Predictions of a model fitted to DFT for real and hypothetical materials (not calculations):

1. ScMnBiTe4 (I222), at 300 K: ML-r2SCAN+rVV10 median lifetime of heat-carrying phonons 17.9 ps
2. Ba2Si2Te (P3), at 300 K: ML-r²SCAN median lifetime of heat-carrying phonons 14.8 ps
3. CdMgSn2O6 (Pmn21), at 300 K: ML-r²SCAN median lifetime of heat-carrying phonons 17.0 ps
4. LuZrF7 (P2_1), at 300 K: ML-r²SCAN median lifetime of heat-carrying phonons 2.25 ps
5. Cs9Pu2CrS12 (I4/mmm), at 300 K: ML-r2SCAN+rVV10 median lifetime of heat-carrying phonons 9.9 ps
6. CaCu3Ga2Ta2O12 (Pn-3), at 300 K: ML-r²SCAN median lifetime of heat-carrying phonons 16.3 ps
7. SrScHgSi2O7 (P2_1), at 300 K: ML-r²SCAN median lifetime of heat-carrying phonons 4.2 ps
8. Ba2Ti4S9F2 (C2/m), at 300 K: ML-r²SCAN median lifetime of heat-carrying phonons 7.5 ps
9. KCuVO4 (P2_1/m), at 300 K: ML-r²SCAN median lifetime of heat-carrying phonons 3.10 ps
10. Nb2FePtSn2 (I-42d), at 300 K: ML-r²SCAN median lifetime of heat-carrying phonons 23.6 ps
11. Ca2OSe (P4/nmm), at 300 K: ML-r²SCAN median lifetime of heat-carrying phonons 5.3 ps
12. Sm2Y4MgSi5O20 (R3), at 300 K: ML-r²SCAN median lifetime of heat-carrying phonons 5.4 ps